Estimated by a model fitted to DFT

P4/mmm CoPt(101) covered by P4/mmm FePd(001) by ML-r2SCAN+rVV10 → work of separation 4.6 J m⁻²
Fddd TiGe2(001) on I41md NbAs(001) by ML-r2SCAN+rVV10 → work of separation 4.1 J m⁻²
Pa-3 CuS2(110) covered by I4/mmm Pt2Si(100) by ML-r2SCAN+rVV10 → work of separation 1.5 J m⁻²
Pm-3m NbIr3(111) on P21/c ZrO2(110) by ML-r2SCAN+rVV10 (remark: this method failed a lab check: work of separation) → work of separation 1.9 J m⁻²
Pnma CaZrO3(010) covered by P6_3/mmc Ru(10-10) by ML-r2SCAN+rVV10 (remark: this method failed a lab check: work of separation) → work of separation 1.9 J m⁻²
P6_3/mmc Ti(0001) covered by P6_3/mmc NbSe2(0001) by ML-r2SCAN+rVV10 → work of separation 3.1 J m⁻²
Pbcm TlF(100) covered by F-43m AlAs(110) by ML-r2SCAN+rVV10 → work of separation 0.3 J m⁻²
I4/mcm Pt3Ge(112) covered by Fm-3m Au(111) by ML-r2SCAN+rVV10 → work of separation 2.3 J m⁻²
Pm-3m YbHg(111) covered by P6_3/mcm Hf5Ge3(0001) by ML-r2SCAN+rVV10 → work of separation 2.3 J m⁻²
P4_2/nmc ZrO2(100) covered by R-3m SrSn2As2(0001) by ML-r2SCAN+rVV10 (remark: this method failed a lab check: work of separation) → work of separation 0.5 J m⁻²
Pm-3m NdZn(110) on Pm-3n W(110) by ML-r2SCAN+rVV10 → work of separation 3.6 J m⁻²
C2/m BaBiO3(10-1) covered by P-4m2 CdZnTe2(112) [zincblende (110)] by ML-r2SCAN+rVV10 → work of separation 0.9 J m⁻²
Pm-3m RuAl(100) covered by Fm-3m TaN(100) by ML-r2SCAN+rVV10 → work of separation 5.6 J m⁻²
Pnma CaSnO3(010) covered by I4/mmm Gd2BiO2(001) by ML-r2SCAN+rVV10 (remark: this method failed a lab check: work of separation) → work of separation 3.3 J m⁻²
P6_3/mmc InGaO3(11-20) covered by P-6m2 WN(10-10) by ML-r2SCAN+rVV10 (remark: this method failed a lab check: work of separation) → work of separation 1.4 J m⁻²
R-3m Al4C3(0001) covered by P6_3/mmc V2AlC(0001) by ML-r2SCAN+rVV10 (remark: this method failed a lab check: work of separation) → work of separation 2.4 J m⁻²